Estimates for ideal, clean interfaces

[estimated r2SCAN+rVV10] Cmcm Pd3S(111) on Fm-3m LaS(100): work of separation = 2.38 J/m²
[estimated r2SCAN+rVV10] MnIr(110)/KHgF₃(110) interface (remark: this method failed a lab check: work of separation): work of separation = 2.76 J/m²
[estimated r2SCAN+rVV10] Ta₂Te₃(20-1)/Ir(111) interface: work of separation = 1.32 J/m²
[estimated r2SCAN+rVV10] Rh(100)/CoSi₂(110) interface: work of separation = 4.83 J/m²
[estimated r2SCAN+rVV10] P63/mmc Os(10-10) on R-3 Mo3Te4(11-20): work of separation = 1.84 J/m²
[estimated r2SCAN+rVV10] BaNbO₃(100)/Hf₂Te(100) interface: work of separation = 1.54 J/m²
[estimated r2SCAN+rVV10] LaSb(100)/Hf₂Si(001) interface: work of separation = 2.21 J/m²
[estimated r2SCAN+rVV10] Tc(10-11)/HfN(100) interface: work of separation = 3.6 J/m²
[estimated r2SCAN+rVV10] LaMg(100)/Mo₂B(211) interface: work of separation = 2.91 J/m²
[estimated r2SCAN+rVV10] IrSi(101)/CuGaSe₂(101) interface (remark: this method failed a lab check: work of separation): work of separation = 1.29 J/m²
[estimated r2SCAN+rVV10] NiSb(10-11)/PtGe₂(101) interface: work of separation = 2.29 J/m²
[estimated r2SCAN+rVV10] LaBi(100)/NbIr(100) interface: work of separation = 2.55 J/m²
[estimated r2SCAN+rVV10] hexagonal MoS₂(0001)/cubic CsPbBr₃(110) interface: work of separation = 0.22 J/m²
[estimated r2SCAN+rVV10] R-3m PdCoO2(01-12) on P63/mcm Y5Si3(10-10): work of separation = 3.36 J/m²
[estimated r2SCAN+rVV10] LaOS(110)/La₂O₂S(0001) interface: work of separation = 0.78 J/m²
[estimated r2SCAN+rVV10] Pm-3m Ni3Si(110) on Pm-3m CuAu3(111): work of separation = 3.37 J/m²
[estimated r2SCAN+rVV10] K₃As(0001)/Ga₂AsP(100) [zincblende (110)] interface: work of separation = 0.47 J/m²
[estimated r2SCAN+rVV10] HfW₂(100)/β-Co(111) interface: work of separation = 4.53 J/m²
[estimated r2SCAN+rVV10] Cmcm YSi(001) on Pnma GeS(100) (remark: this method failed a lab check: work of separation): work of separation = 0.99 J/m²
[estimated r2SCAN+rVV10] Fm-3m LaTe(100) on Pnnm PtGe2(110): work of separation = 1.47 J/m²
[estimated r2SCAN+rVV10] P-62m Pt2Ge(11-21) on Cmcm ScSi(001): work of separation = 3.71 J/m²
[estimated r2SCAN+rVV10] P4/mmm FePt(100) on P21/c LaVO4(010) (remark: this method failed a lab check: work of separation): work of separation = 1.24 J/m²
[estimated r2SCAN+rVV10] TmAu(100)/Nb₆C₅(11-1) interface: work of separation = 3.37 J/m²
[estimated r2SCAN+rVV10] HfB₁₂(100)/ThTe(110) interface: work of separation = 2.9 J/m²